# Output of a DFT surrogate for real and hypothetical materials (not calculations)

triclinic Mg3Sn3Te2S4 (space group P-1); ML-DFT (r2SCAN); electronic dielectric permittivity εel (r2SCAN meta-GGA): 11.1
C10H18O3 (space group P-1); ML-hybrid DFT (HSE06); clamped-ion dielectric permittivity ε(∞): 2.34
hexagonal CsFe2O4 (space group P6_322); ML-r2SCAN+U and HSE06; clamped-ion dielectric permittivity ε(∞): 3.87
tetragonal NiCoGaO4 (space group P4_122); ML-r2SCAN+U and HSE06; clamped-ion dielectric permittivity ε(∞): 4.72
monoclinic KNdW2S8 (space group C2/m); ML-hybrid DFT (HSE06); clamped-ion dielectric permittivity ε(∞): 5.08
monoclinic Na3NpV2S6 (space group C2/m); ML-hybrid DFT (HSE06); clamped-ion dielectric permittivity ε(∞): 6.57
rhombohedral LaLuO3 (space group R3c); ML-DFT (r2SCAN); clamped-ion dielectric permittivity ε(∞): 4.32
orthorhombic PbZrS3 (space group Pba2); ML-hybrid DFT (HSE06); clamped-ion dielectric permittivity ε(∞): 8.2
orthorhombic Cs2NiCo2 (space group Cmcm); ML-DFT (r2SCAN); electronic dielectric permittivity εel (r2SCAN meta-GGA): 8.6
KAg3S2 (space group R3); ML-DFT (r2SCAN); electronic dielectric permittivity εel (r2SCAN meta-GGA): 6.05
Tl2Se3Te (space group Pm); ML-hybrid DFT (HSE06); clamped-ion dielectric permittivity ε(∞): 12.9
monoclinic CdP2 (space group C2/c); ML-DFT (r2SCAN); electronic dielectric permittivity εel (r2SCAN meta-GGA): 10.0
trigonal RaCa2O3 (space group P-3m1); ML-DFT (r2SCAN); electronic dielectric permittivity εel (r2SCAN meta-GGA): 3.84
tetragonal AgHg2FeS4 (space group I-42m); ML-DFT (r2SCAN); electronic dielectric permittivity εel (r2SCAN meta-GGA): 9.9
GaSbSe3 (space group Cmc21); ML-DFT (r2SCAN); electronic dielectric permittivity εel (r2SCAN meta-GGA): 9.7
rhombohedral NiTi(AsS4)2 (space group R3); ML-hybrid DFT (HSE06); clamped-ion dielectric permittivity ε(∞): 7.73